| Compound | Theory | Remark | Φ<sub>Bn</sub> [eV] |
|---|---|---|---|
| RhPb<sub>2</sub>/4H-SiC(000-1) contact | ML-r2SCAN with HSE06 band edges | this method failed a lab check | 1.4 |
| YC<sub>2</sub>/InAs(001) contact | ML-r2SCAN with HSE06 band edges | this method failed a lab check | -0.6 |
| LaTe/InAlP<sub>2</sub>(001) contact | ML-r2SCAN with HSE06 band edges | this method failed a lab check | 1.0 |
| ErS/β-Ga<sub>2</sub>O<sub>3</sub>(100) contact | ML-r2SCAN with HSE06 band edges | this method failed a lab check; 4f levels left out | 0.1 |
| ScAl<sub>3</sub>/AlGaN<sub>2</sub>(0001) contact | ML-r2SCAN with HSE06 band edges | this method failed a lab check | 1.1 |
| Ni<sub>3</sub>Sn<sub>4</sub>/CdZnTe<sub>2</sub>(001) contact | ML-r2SCAN with HSE06 band edges | this method failed a lab check | 0.7 |
| ReB<sub>2</sub>/Ge(001) contact | ML-r2SCAN with HSE06 band edges | this method failed a lab check | 0.6 |
| Hf<sub>5</sub>Sn<sub>3</sub>/β-Ga<sub>2</sub>O<sub>3</sub>(001) contact | ML-r2SCAN with HSE06 band edges | this method failed a lab check | -0.1 |